{"formula": "Fe₃Cu₃Ba₂(0 0 1) slab", "sg": "P4/mmm", "xc": "ML-r²SCAN", "specific surface energy [J/m²]": 0.3}
{"formula": "GaP/In0.125Al0.875As0.8125Sb0.1875 on GaAs(110)", "xc": "ML-HSE06 + SOC", "remark": "this method failed a lab check", "VBM of GaP relative to In₀.₁₂₅Al₀.₈₇₅As₀.₈₁₂₅Sb₀.₁₈₇₅ [eV]": -0.3}
{"formula": "BaMnSn2O6", "sg": "C2/c", "case": "(110) surface", "xc": "ML-r²SCAN+U", "VBM depth below vacuum [eV]": 4.7}
{"formula": "β-Al1.5In0.25Ga0.25O3/β-Al0.5In0.25Ga1.25O3 on β-Al0.25Ga1.75O3(010)", "xc": "an ML model of a dielectric-dependent hybrid + SOC", "remark": "this method failed a lab check", "CBM of β-Al₀.₅In₀.₂₅Ga₁.₂₅O₃ relative to β-Al₁.₅In₀.₂₅Ga₀.₂₅O₃ [eV]": -0.8}
{"formula": "Ti(0001)/BeAl₂O₄(100) (olivine type) interface", "xc": "ML-r²SCAN+rVV10 with HSE06 band edges", "E_c − E_F at the interface [eV]": 4.0}
{"formula": "Sc5Ga2", "sg": "I4/mmm", "xc": "ML-PBEsol", "compression modulus [GPa]": 70}
{"formula": "Cr₃Zr/amorphous ZrO₂", "xc": "ML-r²SCAN", "remark": "a learned potential made the glass", "work of adhesion W_ad for rigid separation [J/m²]": 3.6}
{"formula": "Co₁₆TiSn₁₅O₅₆", "sg": "P-1", "xc": "ML-HSE06", "estimated energy band gap [eV]": 3.3}
{"formula": "CaGaF₅", "sg": "P2₁2₁2₁", "xc": "ML-r²SCAN+U", "remark": "without LO-TO splitting", "highest Γ-point phonon frequency [1/cm]": 618}
{"formula": "Sc2Al4In2Se9O3", "sg": "P42/mmc", "case": "In vacancy, in the growth that favours it most", "xc": "ML-r²SCAN with HSE06 band edges", "remark": "further charges may be stable", "formation energy ΔE_f with the Fermi level at the center of the bandgap [eV]": 2.1}
{"formula": "ZnₓCd₁₋ₓTe (x = 0.1875)/CdₓMg₁₋ₓTe (x = 0.125) interface, strained to Zn₀.₁₈₇₅Cd₀.₈₁₂₅Te (001)", "xc": "ML-HSE06 + SOC", "remark": "this method failed a lab check", "CBM of Cd₀.₁₂₅Mg₀.₈₇₅Te relative to Zn₀.₁₈₇₅Cd₀.₈₁₂₅Te [eV]": 0.8}
{"formula": "film of tetragonal Sn(110) on cubic In₂O₃(100)", "xc": "ML-r²SCAN+rVV10", "remark": "this method failed a lab check", "work of separation [J/m²]": 1.6}